Estimates, from a fitted model

For each compound: ML-estimated bulk modulus [GPa]; ML-estimated thermal conductivity [W/(m K)]
neodymium nickel oxide NdNiO4 | 140 5.2
PrRb2Br3O10 | 28 0.91
samarium dysprosium oxide SmDyO3 | 150 2.09
K-In compound K4In23 | 29 20.3
samarium bismuth iridium oxide Sm1.9Bi0.1Ir2O7 | 200 3.23
Rb2CeV2O8 | 45 1.67
lithium magnesium fluoride LiMgF3 | 90 6.8
CoEuO5C | 120 4.27
titanium manganese carbide Ti3MnC2 | 180 16.2
zirconium nitride Zr5N4 | 210 20.9
mercury strontium sulfide Hg0.95Sr0.05S | 40 0.59
Ca0.148Mg0.08Fe0.18Zn0.592Al1.99O4 | 210 6.0
chromium iron oxide Cr0.9603Fe0.0097O2 | 230 11.7
Al-Fe-Cu compound AlFeCu2 | 130 41.0
GeTe4Au | 32 0.99
Ti0.7Te0.3O2 | 110 2.14
Cmcm Cs4C24 | 90 39.4
Sc2WSe2O10 | 63 2.02
cesium ozonide (CsO3) | 16 0.85
Ca-Ti-Pd compound Ca2TiPd | 46 11.9
Ba5GeS7 | 43 0.92
P42/n CoGe(OH)6 | 70 2.18
magnesium tetrafluoroborate (Mg(BF4)2) | 20 4.18
Au2PtC4N4 | 24 3.66
sodium cobalt phosphide NaCo6P4 | 170 8.4
indium neodymium silicide In5NdSi | 57 28.7
CsMgH12Ga3 | 12 2.17
hafnium molybdenum fluoride Hf2MoF14 | 20 1.36
cobalt gallium molybdenum nitride Co2.85Ga0.15Mo3N | 320 3.61
BCr6Ge6 | 130 2.26
ReNaI4O2 | 13 1.11
praseodymium titanate (Pr2Ti2O7) | 170 1.76